Machine-learning estimates, not calculations

HfZrO4 in Pc, Y on Hf's site next to a vacancy of Zr, an ordered alloy / surrogate HSE06 / complex binding energy ((Y$_{\mathrm{Hf}}$–V$_{\mathrm{Zr}}$)[-] from Y$_{\mathrm{Hf}}$[-] + V$_{\mathrm{Zr}}$[0], isolated defects minus complex): 0.49 eV
alpha-aluminium oxide, silicon substitutional on aluminum next to interstitial carbon (Si$_{\mathrm{Al}}$–C$_{\mathrm{i}}$) / surrogate HSE06 / complex binding energy ((Si$_{\mathrm{Al}}$–C$_{\mathrm{i}}$)[3+] from Si$_{\mathrm{Al}}$[+] + C$_{\mathrm{i}}$[2+], isolated defects minus complex): -0.25 eV